Rough figures, taken from calculations and perturbed at random

When fluorine at the oxygen position complexed with scandium at the hafnium position in ordered Hf0.5Zr0.5O2 (space group Pc) (atomically ordered alloy) is calculated with approximate hybrid DFT (HSE06) (remark: the host may rearrange around Sc_Hf(+1)), the complex binding energy (Fermi level at the host's own trapped hole's level, > 0 is attractive) is 0.48 eV.

We ran approximate hybrid DFT (HSE06) on manganese at the gallium position complexed with zinc at the gallium position in gallium nitride (GaN) and found that its transition level ε(0/-) measured from the VBM is 1.14 eV.